Machine-learning estimates, not calculations

| Crystal | Method | Remark | Ideal work of separation [J m⁻²] |
|---|---|---|---|
| I41md NbP(103) on Cmcm SrSn(010) | ML-r²SCAN+rVV10 | - | 1.21 |
| Fm-3m Pd(111) on R-3c GaF3(0001) | ML-r²SCAN+rVV10 | this method failed a lab check: work of separation | 1.35 |
| I-42d SiO2(001) on Ibam Ba2ZnSb2(010) | ML-r²SCAN+rVV10 | - | 1.98 |
| Pm-3n Mo3Si(100) on Pm-3m Ca3PN(100) | ML-r²SCAN+rVV10 | this method failed a lab check: work of separation | 2.58 |
| cubic HfO2(110) with a cubic BeS(110) overlayer | ML-r²SCAN+rVV10 | - | 1.86 |
| hexagonal Ti(0001) with an orthorhombic Ag3Sn(001) overlayer | ML-r²SCAN+rVV10 | - | 2.95 |
| fcc Pd(110) with an orthorhombic PtGe(001) overlayer | ML-r²SCAN+rVV10 | - | 3.75 |
| hexagonal WS2(0001) with a cubic CeO2(111) overlayer | ML-r²SCAN+rVV10 | - | 0.37 |
| tetragonal Zr3Si(110) with a C15 LuIr2(100) overlayer | ML-r²SCAN+rVV10 | - | 4.4 |
| tetragonal CaHI(001) with a cubic LuMg(100) overlayer | ML-r²SCAN+rVV10 | this method failed a lab check: work of separation | 0.43 |
| scheelite-type HfGeO4(001) with a cementite-type Cr3C(001) overlayer | ML-r²SCAN+rVV10 | this method failed a lab check: work of separation | 2.75 |
| hexagonal Re(10-10) with a 1T-PdTe2(0001) overlayer | ML-r²SCAN+rVV10 | - | 2.45 |